Estimates, from a fitted model

Columns: ML-estimated band gap [electron-volts]; ML-estimated Debye temperature [kelvin]
Mg0.6Hg0.4Se = 1.66, 190
GeSbS = 1.46, 211
Cu2Sn0.56Si0.44S3 = 1.44, 307
Tl0.9In0.94Sn0.06Se2 = 1.54, 150
InBi0.9Tl0.1Te3 = 0.34, 149
Y1.99Tm0.01O3 = 5.67, 485
Ni3AgSn2O6 = 1.88, 340
Sn0.89Cu0.11O2 = 3.38, 505
Sr3Bi(VO4)3 = 2.64, 344
CdZn3Se1.2Te2.8 = 1.95, 216
Ba5Er3O9F = 4.81, 310
Na2CeHf2I2N4 = 2.24, 255
ZnB2S4 = 3.56, 473
AgIn0.8Ga0.2Te2 (I-42d) = 1.04, 161
SrHgPO4 = 3.92, 305
SrICl = 5.86, 182